Machine-learning estimates, not calculations

[ML-predicted HSE06] InGaZnO4 in P2/m, Nb on the Zn sublattice and one Si atom in place of a host In atom side by side, an ordered alloy (remark: shallow levels aren't counted): CBM-referenced depth of ε(+4/+3) = 0.96 eV
[estimated HSE06] A-La2O3, Sc substituting for La paired with one In atom in place of a host La atom at nearest-neighbour distance (remark: shallow levels aren't counted): charge transition level (+1/0) below the conduction band minimum = 4.71 eV
[surrogate HSE06] zircon, ZrSiO4, Be on the Si site next to C on the O site (remark: shallow levels aren't counted): ε(+4/+3) measured down from the conduction band edge = 4.44 eV
[ML-estimated HSE06] MgO in Fm-3m, Nb substituting for Mg next to one Cr atom in an interstitial position (remark: shallow levels aren't counted): +5/+4 transition level relative to the CBM (downward) = 4.66 eV
[estimated HSE06] wurtzite GaN, nearest-neighbor pair of a chlorine atom at an interstitial site and selenium replacing a nitrogen atom (remark: shallow levels aren't counted): transition level below conduction band (+1/0) = 1.22 eV
[ML-HSE06 hybrid DFT] c-Si, vanadium interstitial complexed with a substitutional C impurity (remark: shallow levels aren't counted): transition level below conduction band (+2/+1) = 0.82 eV
[ML-estimated HSE06] α-Al2O3, Li on the Al sublattice paired with Ge substituting for Al at nearest-neighbour distance (remark: shallow levels aren't counted): depth of the -1/-3 level below the CBM = 1.59 eV
[surrogate HSE06] ferroelectric orthorhombic HfO2, As at a site normally held by Hf with the Hf monovacancy as its nearest neighbour (remark: shallow levels aren't counted): energy of the -5/-7 transition below the conduction band bottom = 0.64 eV
[ML-predicted HSE06] β-Ga2O3 in C2/m, first-neighbour pair formed by the Si_O substitutional defect and substitutional Zn on the Ga site (remark: shallow levels aren't counted): CBM-referenced depth of ε(+3/+1) = 1.44 eV
[ML-predicted HSE06] cubic Y2O3, complex of interstitial Co and substitutional Li on the Y site at nearest-neighbour separation (remark: shallow levels aren't counted): depth of the -1/-2 level below the CBM = 0.76 eV
[ML-estimated HSE06] rutile SnO2 in P42/mnm, nearest-neighbor pair of a tin interstitial and substitutional copper on the tin sublattice (remark: shallow levels aren't counted): +3/+2 thermodynamic level below the CBM = 2.31 eV
[estimated HSE06] rhombohedral LaAlO3, Cl on O's site next to Sc on Al's site (remark: shallow levels aren't counted): +3/+2 transition level relative to the CBM (downward) = 5.17 eV